# Surrogate-model predictions for real and hypothetical materials (not calculations)

We ran ML-HSE06 hybrid DFT on tetragonal C₃H₆BiI₂AsS₂ (space group I4, No. 79) and found that its estimated band-gap energy is 2.77 eV.